## Rh5Sn2Sb (Pbam, No. 55)
ML-r²SCAN results
electronic DOS g(EF): 0.32 per eV per atom